Machine-learning estimates, not calculations

- Sc(0001) bonded to Ti-ended Ti2SC(0001) (211 MAX structure): estimated r2SCAN+rVV10 (remark: this method has passed no lab check, and failed one on pairs that react) interfacial work of separation 3.37 J/m²
- trigonal Ta2C(01-11) on L12 ScRh3(111): estimated r2SCAN+rVV10 interfacial work of separation 4.24 J/m²
- cubic LaMg2(100) on PuBr3-type DyCl3(001): estimated r2SCAN+rVV10 (remark: this method failed a lab check: work of separation) interfacial work of separation 1.24 J/m²
- body-centered tetragonal In(001) on bcc Ta(110): estimated r2SCAN+rVV10 interfacial work of separation 2.64 J/m²